# Values estimated by a neural network for materials that may not exist (not first-principles results)

a-(SrO)<sub>0.617</sub>(Al<sub>2</sub>O<sub>3</sub>)<sub>0.143</sub>(SiO<sub>2</sub>)<sub>0.24</sub> by ML-r²SCAN (remark: a learned potential made the glass) → E<sub>form</sub> -3.18 eV per atom
CuIn5S8 (F-43m) by ML-HSE06 with spin-orbit coupling where it matters, over all directions → conduction-band effective mass 0.140 m_e
monoclinic RuP<sub>4</sub>O<sub>12</sub> (C2/c, monoclinic), at T = 300 K by ML-r²SCAN → lattice thermal conductivity κ<sub>pure</sub> of isotopically pure material 3.3 W/m-K
a-(WO<sub>3</sub>)<sub>0.71</sub>(Al<sub>2</sub>O<sub>3</sub>)<sub>0.29</sub> by ML-r2SCAN+rVV10 (remark: a learned potential made the glass) → mass density (ρ) 4.82 g/cc
Pm-3m BaSnO<sub>3</sub> (110) on P2<sub>1</sub>/m HfS<sub>3</sub> (001) by ML-r2SCAN+rVV10 with HSE06 band edges → valence band offset ΔE<sub>v</sub> (positive if lower in HfS<sub>3</sub>) -1.07 eV
monoclinic ordered Ca<sub>0.5</sub>Sr<sub>0.5</sub>Br<sub>2</sub> (C2/m, monoclinic) by ML-rev-vdW-DF2 → formation energy per atom -2.12 eV per atom
a-SiO<sub>2</sub>/a-HfO<sub>2</sub> heterostructure with a ternary oxide interlayer of 75 cation% Gd and 25 cation% Y by ML-r²SCAN (remark: a learned potential made the glass; this method failed a lab check; the HfO2 is largely crystalline) → ΔV<sub>T</sub> -0.439 V
two-layer SnSb<sub>2</sub>Te<sub>4</sub> slab by ML-r2SCAN+rVV10 (remark: this method failed a lab check) → reversible work of separation per unit interface area 0.326 J/m²
Fm-3m Co (111)/F-43m SiGe (110) Schottky contact, fit 2 by ML-r2SCAN+rVV10 with HSE06 band edges (remark: this method failed a lab check) → Schottky barrier to the conduction band 0.67 eV
TmAs (F-43m), (110) surface by an ML model of the study of adsorption in HSE06 (starting from r2SCAN's structures) → F adsorption energy (HSE06) -1.23 eV
amorphous ZrO<sub>2</sub>/GaP insulator-semiconductor interface by ML-r2SCAN with hybrid band edges (remark: a learned potential made the glass; this method failed a lab check) → electron barrier height 0.91 eV
a-Ga<sub>0.56</sub>La<sub>0.39</sub>Al<sub>0.05</sub>O<sub>0.896</sub>N<sub>0.403</sub> by ML-r²SCAN (remark: a learned potential made the glass) → predicted energy gap including band tails 2.69 eV
hexagonal Zr<sub>8</sub>Be<sub>4</sub>B<sub>4</sub>CN<sub>3</sub> (P6<sub>3</sub>/mmc, hexagonal) by ML-r²SCAN → predicted E<sub>gap</sub> 0.00 eV
Na2Mg5Si4O14 (P-1) by ML-r2SCAN+U → predicted E<sub>gap</sub> 5.33 eV
triclinic SnGe<sub>16</sub>MoSi<sub>6</sub>O<sub>48</sub> (P1, triclinic) by ML-r²SCAN → predicted E<sub>gap</sub> 1.51 eV
a-Zr<sub>0.78</sub>Si<sub>0.22</sub>O<sub>1.405</sub>N<sub>0.396</sub> by ML-r2SCAN+rVV10 (remark: a learned potential made the glass) → mass density (ρ) 4.96 g/cc
orthorhombic Hf<sub>3</sub>Ir<sub>2</sub>CuInSb<sub>2</sub> (Imm2, orthorhombic) by ML-HSE → predicted E<sub>gap</sub> 1.03 eV
Ba10Sr2Se9S3 (C2/m) by ML-r2SCAN+rVV10 → shear modulus 24.8 GPa
a-(B<sub>2</sub>O<sub>3</sub>)<sub>0.51</sub>(La<sub>2</sub>O<sub>3</sub>)<sub>0.49</sub> by ML-r2SCAN+rVV10 (remark: a learned potential made the glass) → E<sub>form</sub> -3.27 eV per atom
I4<sub>1</sub>/amd ZrSiO<sub>4</sub> (100) on a Fd-3m Si (111) substrate, fit 2 by ML-r2SCAN+rVV10 (remark: this method failed a lab check) → work of separation (WoS) 1.31 J/m²
Cmcm DyCl<sub>3</sub> (010) on a Pcca BiGaO<sub>3</sub> (010) substrate by ML-r2SCAN+rVV10 (remark: this method failed a lab check) → work of separation (WoS) 0.17 J/m²
P4<sub>1</sub>2<sub>1</sub>2 MgAs<sub>4</sub> (100) on a F-43m LiZnN (100) substrate by ML-r2SCAN+rVV10 (remark: this method failed a lab check) → work of separation (WoS) 1.20 J/m²
3C-SiC (001)–RhSn<sub>2</sub> interface by ML-r2SCAN with HSE06 band edges (remark: this method failed a lab check) → Schottky barrier to the conduction band 0.72 eV
trigonal Na<sub>2</sub>ThNiH<sub>8</sub> (P-3m1, trigonal) by ML-r²SCAN → hole effective mass m<sub>p</sub>* 0.79 m_e
orthorhombic Ta<sub>24</sub>Os<sub>5</sub>Pd<sub>3</sub> (C222, orthorhombic), (010) facet by ML-r²SCAN → surface energy γ 3.00 J/m²
orthorhombic TlGaS<sub>3</sub> (P2<sub>1</sub>2<sub>1</sub>2<sub>1</sub>, orthorhombic), (001) facet by ML-r2SCAN+rVV10 → ionization energy 5.79 eV
a-(Ta<sub>2</sub>O<sub>5</sub>)<sub>0.695</sub>(TiO<sub>2</sub>)<sub>0.22</sub>(WO<sub>3</sub>)<sub>0.085</sub> by ML-r2SCAN+rVV10 (remark: a learned potential made the glass) → Young's modulus (Y) 90 GPa
trigonal HgS (P3<sub>2</sub>21, trigonal), Hg<sub>i</sub> center, defect formation energy minimized over growth conditions by ML-r2SCAN+rVV10 with HSE06 band edges (remark: further charges may be stable) → defect formation enthalpy with the Fermi energy at midgap 1.36 eV
Fd-3m Ge (100) on R-3m MgAl<sub>2</sub>Se<sub>4</sub> (0001) by ML-r2SCAN+rVV10 with HSE06 band edges → valence band offset ΔE<sub>v</sub> (positive if lower in MgAl<sub>2</sub>Se<sub>4</sub>) 1.15 eV
orthorhombic Sr<sub>3</sub>Zn<sub>3</sub>Ga<sub>2</sub> (Cmcm, orthorhombic) by ML-r²SCAN → formation energy per atom -0.35 eV per atom
cubic Au<sub>2</sub>S (Pn-3m, cubic), N<sub>S</sub> center by ML-r2SCAN with HSE06 band edges (remark: further charges may be stable) → transition level ε(0/−) measured from the VBM 0.94 eV
NaCuCrSe3 (P21/m) by ML-HSE → predicted E<sub>gap</sub> 0.00 eV